Predictions of a model fitted to DFT for possibly hypothetical materials (not calculations):

1. Ca5As8(10-10) slab [No. 152], from the bulk band edges: ML-HSE ionization energy 4.14 eV
2. Cs2Sc4O7(20-1) slab [No. 12], from the bulk band edges: ML-HSE ionization energy 4.38 eV
3. YGa(BO3)2(100) slab [No. 5], from the bulk band edges: ML-r²SCAN ionization energy 7.68 eV
4. ordered CdGeAs0.5P1.5(110) slab [No. 17], from the bulk band edges: ML-r²SCAN ionization energy 5.15 eV
5. Cu4Hf7S16(0001) slab [No. 160], from the bulk band edges: ML-HSE ionization energy 5.64 eV
6. ZnTaAsO6(10-12) slab [No. 163], from the bulk band edges: ML-HSE ionization energy 8.93 eV
7. Cs3KSnO4(11-1) slab [No. 2], from the bulk band edges: ML-r²SCAN ionization energy 3.24 eV
8. Zn2As2S6(001) slab [No. 12], from the bulk band edges: ML-r2SCAN+rVV10 ionization energy 6.19 eV
9. Ca3Te3P6Ir6Pb2(0001) slab [No. 154], from the bulk band edges: ML-HSE ionization energy 4.22 eV
10. ZnHfN2(100) slab [No. 122], from the bulk band edges: ML-r²SCAN ionization energy 4.58 eV
11. EuYAl6(BO3)8(101) slab [No. 5], from the bulk band edges: ML-r²SCAN ionization energy 7.15 eV
12. BaLaSbO5 [I4/mmm], (110) surface, from the bulk band edges: ML-r²SCAN ionization energy 5.50 eV
13. SiO2 [P41212], (100) surface, from the bulk band edges: ML-r²SCAN ionization energy 8.97 eV
14. LiCdAs [P4/nmm], (102) surface, from the bulk band edges: ML-HSE ionization energy 4.12 eV
15. CsTaGa2O6 [Amm2], (102) surface, from the bulk band edges: ML-HSE ionization energy 7.80 eV
16. BaAgAs(10-12) slab [No. 194], from the bulk band edges: ML-r2SCAN+rVV10 ionization energy 2.97 eV
17. Na21Tl3Cu2Ag6Te4As12 [C2], (100) surface, from the bulk band edges: ML-HSE ionization energy 3.53 eV
18. WCr2O6(110) slab [No. 136], from the bulk band edges: ML-r2SCAN+U ionization energy 7.17 eV
19. LiAmTi2O6(110) slab [No. 26], from the bulk band edges: ML-HSE ionization energy 6.37 eV
20. ZrSiO4 (zirconium orthosilicate) [No. 88], (001) slab, from the bulk band edges: ML-HSE ionization energy 8.72 eV
21. BaPbAl4O2(BO3)4(4-3-11) slab [No. 148], from the bulk band edges: ML-r²SCAN ionization energy 7.00 eV
22. LiSrAsS3(001) slab [No. 14], from the bulk band edges: ML-HSE ionization energy 5.48 eV
23. ordered In0.6Al0.4N(130) slab [No. 57], from the bulk band edges: ML-r²SCAN ionization energy 5.24 eV
24. Sr4RhTaO8(010) slab [No. 65], from the bulk band edges: ML-r2SCAN+U ionization energy 2.99 eV
25. In2(Si2O4)(SeO3)2·4H2O [P-1], (010) surface, from the bulk band edges: ML-r2SCAN+rVV10 ionization energy 7.00 eV
26. RbCl (rubidium chloride) [No. 225], (110) slab, from the bulk band edges: ML-r²SCAN ionization energy 6.41 eV
27. SrO2 (strontium dioxide) [No. 62], (201) slab, from the bulk band edges: ML-HSE ionization energy 4.50 eV
28. CaCd5As4 [P-3m1], (10-10) surface, from the bulk band edges: ML-r²SCAN ionization energy 4.26 eV
29. Zn2PbO4(21-31) slab [No. 148], from the bulk band edges: ML-r²SCAN ionization energy 6.73 eV
30. Sr2Ca2P2Te(103) slab [No. 139], from the bulk band edges: ML-r²SCAN ionization energy 2.63 eV
31. Ra3TaAs3O [Pnma], (001) surface, from the bulk band edges: ML-HSE ionization energy 3.42 eV
32. DyAgTeS(10-14) slab [No. 166], from the bulk band edges: ML-r2SCAN+rVV10 (remark: 4f levels left out) ionization energy 5.19 eV